Properties predicted by machine learning for materials that may not exist (not calculations)

Crystal	Symmetry	Method	Result
tetragonal intermetallic YNiRuGa2	I-4m2, #119	ML-r2SCAN	intraband plasma frequency 4.23 eV
monoclinic intermetallic Be3Ag4Ga2	C2/m, #12	ML-r2SCAN	intraband plasma frequency 6.37 eV
monoclinic La6Sb2Au3S	C2/m, #12	ML-r2SCAN+rVV10	intraband plasma frequency 2.08 eV
hexagonal intermetallic ScAuGa	P-6m2, #187	ML-r2SCAN	intraband plasma frequency 4.64 eV
orthorhombic Bi2FeIrO8 (bismuth iron iridium oxide)	Pmc21, #26	ML-r2SCAN+U	intraband plasma frequency 1.19 eV
trigonal intermetallic Ca2RhZrZn	P3m1, #156	ML-r2SCAN	intraband plasma frequency 3.12 eV
triclinic Pd3CuAs8 (palladium copper arsenide)	P-1, #2	ML-r2SCAN	Drude plasma frequency calculated with r2SCAN 3.23 eV
hexagonal intermetallic Hf3Zr3CrBi2	P-62m, #189	ML-r2SCAN	intraband plasma frequency 2.19 eV
monoclinic Ag5AsO6	C2/m, #12	ML-r2SCAN	Drude plasma frequency calculated with r2SCAN 1.74 eV
orthorhombic intermetallic Ce3Ag4Sn4	Immm, #71	ML-r2SCAN	intraband plasma frequency 1.91 eV
monoclinic intermetallic SrGa5	P21/c, #14	ML-r2SCAN+rVV10	intraband plasma frequency 4.02 eV
rhombohedral ScZrPTe	R3m, #160	ML-r2SCAN	intraband plasma frequency 1.66 eV
orthorhombic intermetallic ZrPt5	Cmmm, #65	ML-r2SCAN	intraband plasma frequency 4.43 eV
monoclinic Pd3Bi2Se2 (palladium bismuth selenide)	C2/m, #12	ML-r2SCAN	intraband plasma frequency 3.53 eV
monoclinic Y3CoSiGe2Ir2Pd3	C2/m, #12	ML-r2SCAN	intraband plasma frequency 2.59 eV
orthorhombic intermetallic YZn3	Cmcm, #63	ML-r2SCAN	intraband plasma frequency 4.48 eV
Sc6Fe16Si7	Fm-3m	ML-r2SCAN, from the Fermi surface	average plasma frequency 1.66 eV
hexagonal intermetallic K2Ba3Bi3	P63/mcm, #193	ML-r2SCAN+rVV10	intraband plasma frequency 1.12 eV
tetragonal Ti2Pt2Pd2InAl	P-4m2, #115	ML-r2SCAN	intraband plasma frequency 3.85 eV
tetragonal Ta5Te4Ir	P4/mmm, #123	ML-r2SCAN	intraband plasma frequency 2.82 eV
Y3NbFe8	R3m	ML-r2SCAN	intraband plasma frequency 2.67 eV
monoclinic La3Cu2B3PtN3	P21/m, #11	ML-r2SCAN, from the Fermi surface	average plasma frequency 3.20 eV
tetragonal intermetallic MnZn4In	P4/mmm, #123	ML-r2SCAN	intraband plasma frequency 5.85 eV
hexagonal La2Ir2As (lanthanum iridium arsenide)	P-6, #174	ML-r2SCAN	intraband plasma frequency 2.45 eV